Surrogate-model predictions

* zinc-blende SiGe [F-43m], complex of substitutional lutetium on the silicon sublattice and the silicon vacancy, an ordered alloy: ML-HSE06 (remark: shallow levels aren't counted) location of ε(-1/-2) above the valence band edge 0.74 eV